Approximate values: calculated results with some random noise added.

We consider B<sub>C</sub>-F<sub>C</sub> in 4H-SiC (P6<sub>3</sub>mc, no. 186), for which the approximate DFT (r2SCAN) metastable E(2+/+) - E<sub>VBM</sub> is 1.0 eV.
The approximate hybrid DFT (HSE06) prediction for the metastable E(+/0) - E<sub>VBM</sub> of P<sub>Si</sub>-P<sub>Si</sub> in beta-Si<sub>3</sub>N<sub>4</sub> is about 2.40 eV.
In approximate DFT (r2SCAN), the metastable E(0/-) - E<sub>VBM</sub> associated with F<sub>N</sub>-Mg<sub>Ga</sub> in GaN is 2.3 eV.
[approximate hybrid DFT (HSE06)] The metastable E(0/-) - E<sub>VBM</sub> for H<sub>i</sub>-O<sub>i</sub> in HfO<sub>2</sub> (Pca2<sub>1</sub>, no. 29) is about 1.70 eV.
Evaluating the metastable E(2-/3-) - E<sub>VBM</sub> for F<sub>O</sub>-H<sub>i</sub> in alpha-BeO with approximate DFT (r2SCAN) gives 9.31 eV.
Going by approximate DFT (r2SCAN), the metastable E(0/-) - E<sub>VBM</sub> for Ga on Si's site next to P on Si's site in α-quartz SiO2 (P3221) should be 6.42 eV.
For reference, the approximate DFT (r2SCAN) metastable E(2+/+) - E<sub>VBM</sub> for N<sub>O</sub>-Si<sub>In</sub> in bixbyite In<sub>2</sub>O<sub>3</sub> (Ia-3, no. 206) (remark: the host may rearrange around N_O–Si_In(+2)) is about 0.7 eV.
For Sr on Zr's site next to Ta on Zr's site in monoclinic ZrO2 (P21/c), approximate hybrid DFT (HSE06) gives the metastable E(0/-) - E<sub>VBM</sub> as about 0.84 eV.
In the case of C<sub>O</sub>-La<sub>Zr</sub> in HfZrO<sub>4</sub> (Pc, no. 7, compositionally ordered alloy) (remark: the host may rearrange around C_O–La_Zr(+3)), the metastable E(3+/2+) - E<sub>VBM</sub> from approximate hybrid DFT (HSE06) is 3.05 eV.
Within approximate DFT (r2SCAN), the metastable E(4+/3+) - E<sub>VBM</sub> for Sn<sub>Zn</sub>-Va<sub>O</sub> in ZnO (remark: Sn_Zn–v_O(+4) may not be converged) comes to -0.8 eV.
Note that the approximate hybrid DFT (HSE06) metastable E(3+/2+) - E<sub>VBM</sub> for C<sub>O</sub>-F<sub>O</sub> in α-quartz SiO<sub>2</sub> (P3<sub>2</sub>21, no. 154) (remark: the host may rearrange around C_O–F_O(+3); C_O–F_O(+3) may not be converged) is 1.27 eV.
Property: metastable E(5+/4+) - E<sub>VBM</sub>; system: B on Al's site next to C on N's site in wurtzite AlN (P63mc) (remark: B_Al–C_N(+5) has rearranged away from the named sites; B_Al–C_N(+5) may not be converged); approximate hybrid DFT (HSE06) value: about 0.12 eV.
At the approximate DFT (r2SCAN) level, the metastable E(-/2-) - E<sub>VBM</sub> for F on O's site next to Ga on Hf's site in HfZrO4 (Pc, an ordered alloy) (remark: the host may rearrange around F_O–Ga_Hf(-2)) is about 3.81 eV.
